# ML estimates for real and hypothetical materials (not simulated directly)

With ML-r2SCAN+rVV10, we obtain for VGa₁₂Al₆ (001) (C2) a WF of 4.33 eV.